ML-r2SCAN+rVV10 shifted to the HSE06 gap gives rhombohedral K4 Lu3 S8 Tl1 (space group R-3m) a photovoltaic efficiency limit of a 0.5 μm film from direct optical transitions of 20.1 %.
ML-r2SCAN+rVV10 shifted to the HSE06 gap predicts that monoclinic Li2 Pa1 Rb2 Te4 (space group C2/m) has a photovoltaic efficiency limit of a 0.5 μm film from direct optical transitions of 7.6 %.
ML-r2SCAN shifted to the HSE06 gap gives rhombohedral Ca1 Hg1 Se2 (space group R-3m) a photovoltaic efficiency limit of a 0.5 μm film from direct optical transitions of 4.8 %.
ML-r2SCAN shifted to the HSE06 gap predicts that monoclinic Ba1 F4 In1 Tl1 (space group P21/m) has a photovoltaic efficiency limit of a 0.5 μm film from direct optical transitions of 2.9 %.
ML-r2SCAN shifted to the HSE06 gap gives rhombohedral Zn3B7O13Cl boracite a photovoltaic efficiency limit of a 0.5 μm film from direct optical transitions of 0.0 %.
ML-r2SCAN+rVV10 shifted to the HSE06 gap predicts that orthorhombic Au1 In2 K1 Mg1 S4 (space group P212121) has a photovoltaic efficiency limit of a 0.5 μm film from direct optical transitions of 12.4 %.
ML-r2SCAN+U shifted to the HSE06 gap predicts that orthorhombic Cl4 Cr1 Na1 (space group Imma) has a photovoltaic efficiency limit of a 0.5 μm film from direct optical transitions of 0.6 %.
ML-r2SCAN shifted to the HSE06 gap gives K2PbNpF8 (space group Pmmm) a photovoltaic efficiency limit of a 0.5 μm film from direct optical transitions of 0.1 %.